Sr5In2Bi (space group #140) by ML-r2SCAN+rVV10 => elastic shear modulus 16.3 GPa
amorphous (SiO₂)₀.₉₅₃(La₂O₃)₀.₀₄₇ by ML-HSE06 (remark: a learned potential made the glass) => estimated energy gap including band tails 6.06 eV
Ta4GeCo (space group #97) by ML-r2SCAN => ω_p 2.65 eV
Zn2HgTeSe2 (space group P42/nmc), (103) surface by ML-r2SCAN+rVV10 => ionization potential 5.57 eV
SrCuMg(PO4)2 (space group #2), vanadium substitutional on Cu by ML-HSE06 (remark: further charges may be stable) => ε(0/-) − E_v 4.15 eV
La2Be2SiO7 (space group C2/c), interstitial O by ML-r2SCAN with HSE06 band edges (remark: further charges may be stable) => ε(0/-) − E_v 2.72 eV
Zn7In2Ga7Au3 (space group #62) by ML-r2SCAN => ω_p 5.16 eV
Hf2TeH2SeCl2 (space group #160) by ML-r2SCAN+rVV10 => CBM effective mass 0.80 mₑ
TiSi2O5 (space group P1) by ML-r2SCAN => bulk modulus 55 GPa
In0.75Al0.1875Ga0.0625As0.5P0.5/InAsP (P content 81.25%) heterojunction on InP(110) by ML-HSE06+SOC (remark: this method failed a lab check) => conduction band lineup (InAs0.1875P0.8125 measured from In0.75Al0.1875Ga0.0625As0.5P0.5) -0.09 eV
BP(111)B deposited on SrO2(001) by ML-r2SCAN+rVV10 with HSE06 band edges => valence band lineup (BP measured from SrO2) 0.69 eV
RbIn (space group R-3m), (01-111) surface by ML-r2SCAN => surface energy γ 0.18 J/m²